| crystal | symmetry | theory | electron density of states mass [m_e] |
|---|---|---|---|
| GdSbO2Cl2 | P4mm | ML-r²SCAN+rVV10 | 0.47 |
| Be3PdTe4 | P42/mmc | ML-r²SCAN+rVV10 | 0.99 |